Calculated results with some random noise added

Task: estimate the approximate HSE06 result for N occupying one O site immediately neighbouring La substituting for Zr in monoclinic ZrO2 (remark: the host may rearrange around La_Zr–N_O(+5); La_Zr–N_O(+5) may not be converged).
Answer: binding energy of the +5 complex 1.66 eV

Q: What does approximate HSE06 give for an extra C atom between lattice sites immediately neighbouring S at a site normally held by C in 4H-SiC (space group P63mc) (remark: S_C–C_i(+2) is lower with its parts further apart)?
A: The binding energy for S_C(+2) + C_i(0) → S_C–C_i(+2) is -0.65 eV.